1. Ag₂ZnSnS₄ (space group No. 8): ML-r2SCAN+rVV10 (remark: without LO-TO splitting) highest phonon wavenumber at q = 0 (without LO–TO splitting) 368 1/cm
2. RbNa2TaTe4 (space group I-42m): ML-r2SCAN+rVV10 valence-band hole effective mass 0.96 m_e
3. FrTaTeO6 (space group P312): ML-r2SCAN average electron effective mass 0.67 m_e
4. Ca₅Sb₂O₂ (space group No. 12): ML-r2SCAN+rVV10 valence-band hole effective mass 0.47 m_e
5. KTc₄O₈(130) (space group No. 87): ML-r2SCAN E_surf 1.12 J/m²
6. Al with Br in solid solution (800 K): ML-r2SCAN ΔG_seg (bulk → GB) -1.60 eV
7. Na₅V₂I₃O₁₅ (space group No. 160): ML-r2SCAN static dielectric constant ε0 12.1
8. SrCoAsH(102) (space group No. 129): ML-r2SCAN work function 3.38 eV
9. LaAu3Zn5 (space group Cmcm): ML-r2SCAN ΔEf -0.43 eV per atom
10. amorphous Ti₀.₆₄Si₀.₃₆ON₀.₆₇: ML-r2SCAN (remark: a learned potential made the glass) energy of formation (E_form) -2.12 eV per atom
11. K₃LiMgAlSbAs₂ (space group No. 72): ML-r2SCAN+rVV10 valence-band hole effective mass 0.93 m_e
12. CuMnRhO₄ (space group No. 74): ML-r2SCAN ħω_p 0.91 eV
13. CuZn(110)–HfGeO₄(112) interface: ML-r2SCAN+rVV10 with HSE06 band edges Schottky barrier to the conduction band 2.77 eV
14. BeSiB2N4 (space group I-4), N on Be's site: ML-DD-RSH-CAM (remark: further charges may be stable) acceptor ionization energy (0/−) 3.90 eV
15. Ca(111) on IrSi(010) (MnP structure): ML-r2SCAN+rVV10 (remark: this method failed a lab check) work of separation 3.00 J/m²
16. P213 RuSi(100) on C2/m SrBi2O4(100): ML-r2SCAN+rVV10 (remark: this method failed a lab check) work of separation 1.04 J/m²
17. bilayer TiOBr: ML-r2SCAN+rVV10 (remark: this method failed a lab check) work of separation 0.232 J/m²
18. amorphous GeO₂-Ta₂O₅-Al₂O₃ (molar ratio 83.7:8.7:7.6): ML-r2SCAN (remark: a learned potential made the glass) energy of formation (E_form) -2.37 eV per atom
19. SrGdCuSe₂S (space group No. 63): ML-HSE06 with spin-orbit coupling where it matters, averaged at 300 K, over all directions ⟨mh*⟩ (HSE06) 0.93 m_e
20. Cmce LaOS(201) on Pbam PbZrO3(100): ML-r2SCAN+rVV10 (remark: this method failed a lab check) work of separation 0.93 J/m²
21. crystalline Ti3NbN4 on amorphous Al2O3 with 4.5 O/nm² between them: ML-r2SCAN (remark: a learned potential made the glass; this method failed a lab check) effective work function 5.31 eV
22. SrCuAs (space group No. 129), As vacancy, in the growth that favours it most: ML-r2SCAN with HSE06 band edges (remark: further charges may be stable) defect formation energy at mid-gap 2.28 eV
23. I4₁md TaAs(103) grown on Pbca ZnAs(010): ML-r2SCAN+rVV10 (remark: this method failed a lab check) work of separation 1.04 J/m²
24. SbCSe₃(10-14) (space group No. 148): ML-r2SCAN+rVV10 E_surf 0.20 J/m²